Estimated by a model fitted to DFT

Calculations on substitutional Si on the O site directly beside one Ca atom in place of a host Hf atom in monoclinic HfO2 with estimated HSE06 yield a binding energy (positive if they attract) (Ca_Hf(-2) + Si_O(-2) → Ca_Hf–Si_O(-4)) of -0.94 eV.
Calculations on the In_Ge-Se_O complex in alpha-quartz GeO2 (P3121) with ML-predicted HSE06 (remark: shallow levels aren't counted) yield a thermodynamic charge transition level (+1/0) from the valence band of 2.06 eV.
With ML-HSE06, we obtain for a nearest-neighbor pair of a potassium atom at an interstitial site and sulfur replacing a germanium atom in diamond-cubic Ge (Fd-3m) (remark: shallow levels aren't counted) a transition level above valence band (+1/0) of 0.74 eV.
With ML-estimated HSE06, we obtain for Mg on Zr's site next to Y on Zr's site in monoclinic ZrO2 (P21/c) an energy lowering upon pairing, Mg_Zr(0) + Y_Zr(-1) → Mg_Zr–Y_Zr(-1) of 0.44 eV.
With ML-estimated HSE06, we obtain for the nearest-neighbour configuration of substitutional Br on the Te site and one H atom in an interstitial position in zinc-blende CdTe (F-43m) (remark: shallow levels aren't counted) a (+2/0) level measured from the valence band maximum of 0.88 eV.
With ML-predicted r2SCAN, we obtain for the interstitial W atom in charge state +3 in Al2O3 (θ-phase) a rate-limiting migration barrier of 1.6 eV.
Calculations on the O_P substitutional defect with the W-on-In substitution as its nearest neighbour in zinc-blende InP with ML-estimated HSE06 yield a binding energy (attraction positive) for O_P(+1) + W_In(+1) → O_P–W_In(+2) of 0.42 eV.
Calculations on one Re atom in place of a host Si atom directly beside Pd on the Si sublattice in silicon with estimated HSE06 (remark: shallow levels aren't counted) yield a transition level above valence band (+2/+1) of 0.44 eV.
With estimated HSE06, we obtain for a Ta_Zr substitution beside N replacing an O atom in HfZrO4 (Pc) (an ordered alloy) a reaction energy gain for N_O(+2) + Ta_Zr(+1) → N_O–Ta_Zr(+3) of -0.17 eV.
With ML-predicted r2SCAN, we obtain for interstitial B in the -1 charge state in Y3Al5O12 (Ia-3d) (garnet) a long-range migration barrier of 1.33 eV.
Calculations on substitutional As on the N sublattice next to Zr in place of one Al atom in wurtzite AlN with ML-HSE06 yield a neutral binding energy of 0.41 eV.
Calculations on a complex of C at a N site and a K atom at an interstitial site in bulk hexagonal BN with estimated HSE06 yield a binding energy when E_F lies at the conduction band's bottom of 0.99 eV.
Calculations on W hopping via vacancies in TiC (Fm-3m) (rock-salt, on Ti's site, paired with a vacancy of Ti) with estimated r2SCAN yield an activation energy for migration of 5.36 eV.
Calculations on diffusing Si interstitials carrying total charge +2 in zinc-blende GaSb with ML-estimated r2SCAN yield an energy barrier for diffusion (excluding formation) of 0.93 eV.
With ML-HSE06, we obtain for Bi on the C site next to a F interstitial in 4H-SiC a binding energy (positive if they attract) (between neutral defects) of 3.88 eV.
With estimated HSE06, we obtain for the Fe-on-Ti substitution adjacent to one H atom in an interstitial position in tetragonal SrTiO3 (I4/mcm) a binding energy (positive if they attract) (Fermi level at the host's own trapped hole's level) of 0.08 eV.